Approximate values: calculated results with some random noise added.

According to approximate DFT-r2SCAN, the highest transition-state energy among solute hops for V(Ag)-mediated Sn(Ag) diffusion in fcc elemental silver equals about 0.3 eV.
Applied to a substitutional N impurity at the O site next to an O-site vacancy in hexagonal lanthanum(III) oxide (remark: a level of N_O–v_O may be missing), approximate PBE0 gives the (+/2+) double donor level above the valence band as 2.18 eV.
In the case of Ta in Ti at 850 K, the ΔG_seg (bulk → GB) from approximate DFT-r2SCAN is about 0.0 eV.
At the approximate DFT-HSE06 level, the association energy (> 0 is attractive) for Fermi level at the host's own trapped hole's level for a substitutional Hf impurity at the La site next to a substitutional Zr impurity at the La site in hexagonal lanthanum(III) oxide is 0.17 eV.
We consider Fe₂O₃(0001)/cubic CdSe(111)A, for which the approximate r²SCAN+rVV10 with HSE06 band edges barrier height for holes going from the film to the substrate is about -1.01 eV.
The approximate DFT-HSE06 prediction for the (3-/2-) triple acceptor level below the conduction band of a substitutional Ba impurity at the Hf site next to a substitutional W impurity at the Hf site in monoclinic hafnium dioxide (remark: some electrons of Ba_Hf–W_Hf(-3) may be the host's own) is about 0.1 eV.
Evaluating the association energy (> 0 is attractive) for neutral pair from neutral constituents for F on O's site next to Mg on Ga's site in beta-Ga2O3 (C2/m) with approximate DFT-HSE06 gives 4.07 eV.
Evaluating the ideal work of separation (W_sep) for the AgScSe₂(101̄4)/BiOF(001) interface with approximate r²SCAN+rVV10 gives 0.53 J/m^2.
According to approximate DFT-r2SCAN, the ΔE_seg (bulk Si → interface) for Cl as an interstitial at the interface of Ge on Si(110) (0.8×10¹⁴ per cm²) (remark: another sort of site lies lower) equals -0.23 eV.
Note that the approximate DFT-r2SCAN three-dimensional migration energy for V(Mo)-mediated Ru(Mo) diffusion in bcc molybdenum is 0.83 eV.
[approximate r²SCAN (VASP, relaxed, force limit: 0.015, k points: 4)] The electron Schottky barrier shift ΔφBn for P substituting for Si in plane 5 (site 2, 4 Si neighbors) at the a-Ti₀.₃₃Si₀.₆₇/Si interface, sample 1 is -0.9 eV.
This section concerns Al on Ge's site next to Ga on Ge's site in diamond-cubic Ge (Fd-3m), whose E_rel (lowest found at r = 4.01 Å, q = -2, zero at the nearest pair) in approximate DFT-r2SCAN is about -0.23 eV.
